Estimates for ideal, clean interfaces

According to estimated r2SCAN+rVV10, the Pm3̄m TaIr₃(100)/I4₁/amd Mo₂N(001) interface has an interface separation energy of 4.62 J m⁻². At the estimated r2SCAN+rVV10 level, the I4/mcm Co₂B(101)/I4/m Ga₂Te₅(101) interface (remark: this method failed a lab check: work of separation) shows an interface separation energy of 2.14 J m⁻². According to estimated r2SCAN+rVV10, the P2₁/m MoTe₂(001)/P6₃/m Nb₃S₄(101̄0) interface has an interface separation energy of 1.08 J m⁻². According to estimated r2SCAN+rVV10, the Pm3̄m VTc(111)/Pm3̄m TbMg(100) interface has an interface separation energy of 3.46 J m⁻². At the estimated r2SCAN+rVV10 level, the R3̄c InF₃(011̄2)/P4₂/mnm MnF₂(101) interface shows an interface separation energy of 1.27 J m⁻². At the estimated r2SCAN+rVV10 level, the P6₃mc MoN(112̄0)/Fm3̄m K₂Te(111) interface (remark: this method failed a lab check: work of separation) shows an interface separation energy of 1.07 J m⁻². According to estimated r2SCAN+rVV10, the R3̄c Ni₃C(112̄3)/Fd3̄m C(100) interface (remark: this method failed a lab check: work of separation) has an interface separation energy of 4.22 J m⁻². At the estimated r2SCAN+rVV10 level, the P31c Si₃N₄(101̄0)/P4̄m2 HgCdTe₂(100) [zincblende (110)] interface shows an interface separation energy of 0.9 J m⁻². At the estimated r2SCAN+rVV10 level, the Pm3̄m YPd₃(100)/P4/mmm Ba₂Nb₅O₉(001) interface shows an interface separation energy of 2.5 J m⁻². At the estimated r2SCAN+rVV10 level, the Fm3̄m LuS(100)/Fm3̄m ScSb(100) interface shows an interface separation energy of 0.94 J m⁻². At the estimated r2SCAN+rVV10 level, the Cd(0001)–B-ended YB₂(0001) interface (remark: this method has passed no lab check, and failed one on pairs that react) shows a work of interfacial separation per unit area of 2.15 J m⁻². At the estimated r2SCAN+rVV10 level, the Sn(100)–CdF₂(110) interface (remark: this method failed a lab check: a work of adhesion's change between two substrates) shows a work of interfacial separation per unit area of 0.7 J m⁻².